Estimated by a model fitted to DFT

surrogate r2SCAN+rVV10 run on ZrSi(010) on top of CdP2(100) (remark: this method failed a lab check: work of separation) finished: work of separation per unit area = 1.15 J m⁻²
surrogate r2SCAN+rVV10 run on BaCO3(001) on top of Ca2SiO4(110) finished: work of separation per unit area = 1.21 J m⁻²
surrogate r2SCAN+rVV10 run on TaC(100) on top of InTe(100) finished: work of separation per unit area = 1.26 J m⁻²
surrogate r2SCAN+rVV10 run on NbSi2(10-11) on top of PdTe(10-11) finished: work of separation per unit area = 2.27 J m⁻²